the CdTe(110) (F-43m)/NbP(001) (I41md) interface was studied in ML-r2SCAN+rVV10 (remark: this method failed a lab check), where its work of interfacial separation equals 2.22 J/m2. Within ML-r2SCAN+rVV10 with HSE06 band edges, Se incorporated on the S sublattice in ZnS [F-43m, no. 216] (under the most favorable growth conditions for the defect) (remark: further charges may be stable) is found to have a formation energy (EF = Eg/2) of 0.11 eV. W alloyed with Ge (T = 700 K) was studied in ML-r²SCAN, where its free energy of grain boundary segregation equals -1.50 eV. Within ML-r2SCAN with HSE06 band edges, Cd2SeTe(001) contacted by V3Pd (remark: this method failed a lab check) is found to have an n-type barrier height of 0.05 eV. Within ML-r²SCAN, a (010)-oriented surface of Ba3Sr3ThO8 [P-1, no. 2] is found to have an E_surf of 0.61 J/m2. Within ML-HSE06, LuOCl [Cmcm, no. 63] is found to have an electronic dielectric constant of 3.26. amorphous Si18Ga8Te48Se26 was studied in an ML model of a learned potential, where its mass density equals 4.41 g/cm^3. The (20-1) surface of Tl3Cr2PaS6 [C2/m] was studied in ML-r²SCAN, where its E_ads of H2O (r2SCAN) equals -0.55 eV. Within ML-r²SCAN, ordered Sn0.1Ge0.5Si0.4 [P1, no. 1] is found to have an isotopically pure average lattice thermal conductivity at room temperature (r2SCAN, BTE) of 33 W/m-K. Within ML-r²SCAN, Ni2AuS4 [P6/mmm, no. 191] is found to have a bulk modulus B0 of 82 GPa. Within ML-r²SCAN, a (11-21)-oriented surface of PdGeAs [P-62m, no. 189] is found to have a vacuum work function of 4.70 eV. Within ML-r2SCAN+U, TiFe4Co3O12 [C2/c, no. 15] is found to have a me* of 5.5 m_0.